ML-r2SCAN predicts that the V_Al (q = 0) defect in Ba₂Ga₁₂Al₅ (R-3m) (Al-rich growth conditions) has an E_f of 0.0 eV.
ML-r2SCAN gives the V_Sn (q = 0) defect in CaCuSn₂ (P4/nmm) (Sn-rich growth conditions) an E_f of 0.8 eV.
ML-r2SCAN predicts that the V_Si (q = 0) defect in TiSi₂ (Cmcm) (Si-rich growth conditions) has an E_f of 1.1 eV.
ML-r2SCAN predicts that a neutral O vacancy in Ho3O (R-3c) (O-rich) has an E_f of 6.6 eV.
ML-r2SCAN predicts that the V_Ni (q = 0) defect in Zr₂Ni (I4/mcm) (Ni-rich growth conditions) has an E_f of 1.9 eV.
ML-r2SCAN predicts that a neutral Ga vacancy in Ga6SeO12 (R-3) (Ga-rich) has an E_f of 8.9 eV.
ML-r2SCAN gives a neutral Sn vacancy in Ca2PdPt3Sn4 (P-4m2) (Sn-rich) an E_f of 1.4 eV.
ML-r2SCAN gives the V_Ge (q = 0) defect in CsCo₃Ge₄ (R-3m) (Ge-rich growth conditions) an E_f of 1.5 eV.
ML-r2SCAN gives a neutral Sn vacancy in Sr2SnGeO2 (C2221) (Sn-rich) an E_f of 1.5 eV.
ML-r2SCAN predicts that the V_O (q = 0) defect in K₂SrAl₆Si₆O₂₃ (P-1) (O-rich growth conditions) has an E_f of 5.8 eV.
ML-r2SCAN gives the V_O (q = 0) defect in HfP₂O₇ (P2₁/c) (O-rich growth conditions) an E_f of 4.7 eV.
ML-r2SCAN predicts that a neutral La vacancy in La2Cu5Au5 (Pmmm) (La-rich) has an E_f of 3.2 eV.
ML-r2SCAN gives the V_B (q = 0) defect in Ho₂BaB₈O₁₆ (P2₁/c) (B-rich growth conditions) an E_f of 9.3 eV.
ML-r²SCAN+U gives a neutral Mn vacancy in MnRuO3 (C2/c) (Mn-rich) an E_f of 3.2 eV.
ML-r2SCAN predicts that the V_O (q = 0) defect in BaLaMgAsO₆ (P4₂/mmc) (O-rich growth conditions) has an E_f of 4.5 eV.
ML-r2SCAN predicts that the v_O (q = 0) defect in Mg₂VO₃(PO₄) (Cm) (O-rich growth conditions) has an E_f of 4.3 eV.
ML-r²SCAN+U gives a neutral O vacancy in MnTiWO6 (P-31c) (O-rich) an E_f of 5.4 eV.
ML-r2SCAN predicts that the V_O (q = 0) defect in CaLa₂BiO₆ (R3) (O-rich growth conditions) has an E_f of 2.1 eV.
ML-r2SCAN predicts that the V_Pb (q = 0) defect in In₇Pb₂Te₂ (Imm2) (Pb-rich growth conditions) has an E_f of 0.5 eV.
ML-r2SCAN predicts that the V_N (q = 0) defect in Co₂Pt₂N (I4/mmm) (N-rich growth conditions) has an E_f of 0.5 eV.
ML-r²SCANh predicts that the V_N (q = 0) defect in HfN (Fm-3m) (N-rich growth conditions) has an E_f of 3.5 eV.
ML-r²SCAN+rVV10 predicts that the V_Se (q = 0) defect in AgGa₂SbSe₂ (I-4m2) (Se-rich growth conditions) has an E_f of 2.5 eV.
ML-r2SCAN gives a neutral S vacancy in Sc4CuC2S (P-6m2) (S-rich) an E_f of 4.5 eV.
ML-r2SCAN gives the V_N (q = 0) defect in Sc₄AlN₃ (P6₃/mmc) (N-rich growth conditions) an E_f of 4.8 eV.
ML-r²SCAN+rVV10 gives the V_Sb (q = 0) defect in SrSbPt₂ (P-3m1) (Sb-rich growth conditions) an E_f of 2.6 eV.
ML-r2SCAN predicts that a neutral Zr vacancy in Zr19Bi3P8Rh7 (P1) (Zr-rich) has an E_f of 1.7 eV.
ML-r2SCAN predicts that the V_O (q = 0) defect in Ti₂RuO (Pmm2) (O-rich growth conditions) has an E_f of 5.3 eV.
ML-r²SCAN+rVV10 gives the V_Pd (q = 0) defect in CsY₃Pd₂ (Immm) (Pd-rich growth conditions) an E_f of 2.2 eV.
ML-r²SCAN+rVV10 gives the V_S (q = 0) defect in Ag₂CuPS₄ (I-4) (S-rich growth conditions) an E_f of 1.6 eV.
ML-r2SCAN predicts that the V_Ho (q = 0) defect in HoTiGe (P4/nmm) (Ho-rich growth conditions) has an E_f of 3.4 eV.
ML-r2SCAN gives the V_Mo (q = 0) defect in MoB₂ (R-3m) (Mo-rich growth conditions) an E_f of 2.6 eV.
ML-r²SCAN+U predicts that a neutral O vacancy in HgMoO4 (C2/c) (O-rich) has an E_f of 2.9 eV.